Machine-learning estimates, not calculations

At the surrogate HSE06 level, vanadium hopping between interstitial positions in cubic silicon carbide (space group F-43m) (3C, q=+2) shows a migration barrier of 2.85 eV.